Estimates for ideal, clean interfaces

Compound  Theory  W_sep [J m-2]
CoGe2(110)/Pd(110) interface  surrogate r²SCAN+rVV10  3.86